Estimated by a model fitted to DFT

W(100) (Pm-3n)/CsH(100) (Fm-3m) junction by surrogate r2SCAN+rVV10 (remark: this method failed a lab check: work of separation) => work of separation 1.23 J m-2
In(101) (I4/mmm)/GeSe(100) (Pnma) junction by surrogate r2SCAN+rVV10 (remark: this method failed a lab check: work of separation) => work of separation 0.56 J m-2